Rough figures, taken from calculations and perturbed at random.

Approximate r2SCAN highest saddle-point energy for solute jumps for vacancy-mediated Ti diffusion on the Hf sublattice in monoclinic HfO₂ (4- charge state): 2.24 eV.
Density functional theory with approximate r2SCAN puts the relative energy (Si site in the 2nd Si atomic layer vs. main interface site) for the Si₀.₅Ge₀.₅/Si(110) heterojunction with N on an interfacial Ge or Si site (impurity sheet density 1.19×10¹⁴ cm⁻²) (remark: another sort of site lies lower; the alloy is an ordered stand-in) at 0.0 eV.
The predicted binding energy E_b (Cu_{Ga}²⁻ + Sn_{Ga}¹⁺ → (Cu_{Ga}-Sn_{Ga})¹⁻, positive means attraction) for a Sn-on-Ga substitution complexed with a Cu-on-Ga substitution (Sn_{Ga}–Cu_{Ga}) in GaAs, using approximate r2SCAN, is about 0.3 eV.
For P on C's site next to a vacancy of Si in 4H-SiC (P63mc) (remark: P_C–v_Si(0) can rearrange into a lower defect; P_C–v_Si can rearrange into a lower defect; v_Si can rearrange into a lower defect), the binding energy E_b (P_{C}¹⁺ + V_{Si}¹⁻ → (P_{C}-V_{Si})⁰, positive means attraction) at the approximate HSE06 level of theory is 3.1 eV.
Going by approximate r²SCAN+rVV10 with HSE06 band edges, the valence band discontinuity ΔE_v (positive if higher in HfSSe) for a bilayer with HfSeS on top of HfSSe (remark: this method failed a lab check: barrier for holes) should be about -0.2 eV.
The approximate HSE06 functional places the highest saddle-point energy for solute jumps for Zn migration by the vacancy mechanism in Ga2O3 (C2/m, β-phase, on Ga's site, paired with a vacancy of Ga, charge -4) (remark: The guest and the vacancy have formal charges of one sign, so they may repel, and be kept together only by the definition) at about 1.8 eV.
The approximate HSE06 functional places the binding energy E_b (E_F at midgap, positive means attraction) for a Na-on-Cu substitution complexed with a Na-on-Cu substitution (Na_{Cu}–Na_{Cu}) in cuprite (Cu₂O) at -0.05 eV.
Using approximate r2SCAN, we find that the dopant energy difference (Si₀.₅Ge₀.₅ interior minus Ge interior) for Ga in place of Ge or Si at the interface of Si0.5Ge0.5 on Ge(001) (1.55×10¹⁴ per cm²) (remark: the alloy is an ordered stand-in) is 0.35 eV.
The binding energy E_b (neutral defects, positive means attraction) obtained with approximate HSE06 for a P-on-Si substitution complexed with a F-on-C substitution (P_{Si}–F_{C}) in 4H-SiC (P6₃mc, No. 186) is 1.84 eV.
For the ideal work of separation (W_sep) for the SnNb₂O₆(100) (C2/c)/Sr₃V₂O₈(0001) (R3̄m) interface, the approximate r²SCAN+rVV10 value is 0.8 J/m^2.
We report the approximate r2SCAN transfer energy from bulk Si to bulk Ge for zinc substituted for germanium or silicon at the interface of Ge grown on Si(110) (impurity sheet density 1.59×10¹⁴ cm⁻²) as -0.97 eV.
With the approximate r²SCAN with HSE06 band edges functional, the electron injection barrier for V3B2 on InGaP2(110) (remark: this method failed its lab check) works out to about 0.9 eV.
Q: What is the approximate HSE06+SOC conduction band discontinuity ΔE_c (positive if higher in InP) for In0.4375Ga0.5625As/InP on InP(110)? A: about 0.17 eV.
The approximate HSE06 binding energy E_b (E_F at the VBM, positive means attraction) for an O-vacancy complex (V_{C}–O_{C}) in C (Fd3̄m, No. 227) is about 4.25 eV.
Applied to vacancy-mediated Ca diffusion on the Sc sublattice in bixbyite Sc₂O₃ (4- charge state) (remark: The guest and the vacancy have formal charges of one sign, so they may repel, and be kept together only by the definition), approximate HSE06 gives the highest saddle-point energy for solute jumps as 1.8 eV.
